## Ga dissolved in Cu at 400 K
ML-DFT-r2SCAN results
Gibbs free energy of grain boundary segregation: -0.23 eV

## Cl dissolved in Au at 750 K
ML-DFT-r2SCAN results
Gibbs free energy of grain boundary segregation: -0.51 eV

## Ca dissolved in Ti at 600 K
ML-DFT-r2SCAN results
Gibbs free energy of grain boundary segregation: -0.32 eV

## O in hcp Co at 550 K
ML-DFT-r2SCAN results
Gibbs free energy of grain boundary segregation: -0.90 eV

## Y dissolved in Mo at 600 K
ML-DFT-r2SCAN results
Gibbs free energy of grain boundary segregation: -1.44 eV

## Se dissolved in Ti at 600 K
ML-DFT-r2SCAN results
Gibbs free energy of grain boundary segregation: -0.59 eV

## In dissolved in Ni at 600 K
ML-DFT-r2SCAN results
Gibbs free energy of grain boundary segregation: -0.74 eV

## Ti dissolved in Ta at 450 K
ML-DFT-r2SCAN results
Gibbs free energy of grain boundary segregation: -0.41 eV